Machine-learning estimates, not calculations

Crystal  Theory  Remark  Work of separation [J/m²]
Bi₃Se₄(0001) [R3̄m] with a CuSe₂(010) [Pnnm] overlayer  surrogate r²SCAN+rVV10  -  0.3
Fm-3m CeO2(111) on F-43m AlAs(111)A  surrogate r²SCAN+rVV10  -  2.24
TaRu(101) [P4/mmm] with a WSi₂(101) [I4/mmm] overlayer  surrogate r²SCAN+rVV10  -  4.43
Fm-3m Al(110) on Pm-3m TmTl(110)  surrogate r²SCAN+rVV10  -  1.84
P63/mmc Ti2AlN(0001) on I4/m Hf5Te4(100)  surrogate r²SCAN+rVV10  -  2.06
Hf₃Te₂(001) [I4/mmm] with a LuS(100) [Fm3̄m] overlayer  surrogate r²SCAN+rVV10  -  0.82
PbZrO₃(001) [Pbam] with a Cs(100) [Im3̄m] overlayer  surrogate r²SCAN+rVV10  this method failed a lab check: work of separation  0.65
TaSb₂(001) [C2/m] with a Fe₃Al₂Si₄(001) [Cmcm] overlayer  surrogate r²SCAN+rVV10  -  3.41
Ta₂Si(112) [I4/mcm] with a CuAu₃(111) [Pm3̄m] overlayer  surrogate r²SCAN+rVV10  -  3.82
NiAl(110)/ilmenite-structured ZnTiO₃(101̄4) interface  surrogate r²SCAN+rVV10  this method failed a lab check: a work of adhesion's change between two substrates  1.71
V(110) on NbB(111) (CrB structure)  surrogate r²SCAN+rVV10  this method has passed no lab check, and failed one on pairs that react  5.34
P63mc CdSe(11-20) on I41/a CaWO4(001)  surrogate r²SCAN+rVV10  -  0.54
NaNO₃(0001) [R3̄c] with a TeO₃(0001) [R3̄c] overlayer  surrogate r²SCAN+rVV10  -  0.64
Ni₃S₂(101̄1) [R32] with a Mg(0001) [P6₃/mmc] overlayer  surrogate r²SCAN+rVV10  -  1.58
CaTiO₃(010) [Pnma] with a Bi₂SiO₅(100) [Cmc2₁] overlayer  surrogate r²SCAN+rVV10  -  1.68
ScNi₂(111) [Fd3̄m] with a Zr(101̄0) [P6₃/mmc] overlayer  surrogate r²SCAN+rVV10  -  4.16
CdS(100) [F4̄3m] with a CuS₂(100) [Pa3̄] overlayer  surrogate r²SCAN+rVV10  this method failed a lab check: work of separation  0.54
CaSnO₃(0001) [R3̄] with a Pd₃Sn(111) [Pm3̄m] overlayer  surrogate r²SCAN+rVV10  this method failed a lab check: work of separation  0.75
P42/mnm CoGa3(001) on P4/nmm LaSF(001)  surrogate r²SCAN+rVV10  this method failed a lab check: work of separation  1.15
YCo₅(0001) [P6/mmm] with a Ta₂C(011̄1) [P3̄m1] overlayer  surrogate r²SCAN+rVV10  -  4.26
Sr₄As₂O(001) [I4/mmm] with a Nd(0001) [P6₃/mmc] overlayer  surrogate r²SCAN+rVV10  this method failed a lab check: work of separation  0.84
Ca₃SiO(110) [Pnma] with a CaF₂(111) [Fm3̄m] overlayer  surrogate r²SCAN+rVV10  -  0.64
CaCl₂(110) [Pnnm] with a ZnTe(110) [F4̄3m] overlayer  surrogate r²SCAN+rVV10  -  0.27
Cmcm Pd3Te2(021) on P-3m1 La2O3(0001)  surrogate r²SCAN+rVV10  this method failed a lab check: work of separation  0.81